Estimates for ideal, clean interfaces

Compound; Method; Remark; Interface separation energy [J/m^2]
Hf3AlN (001) on aluminum niobate (001); surrogate r2SCAN+rVV10; this method failed a lab check: work of separation; 1.75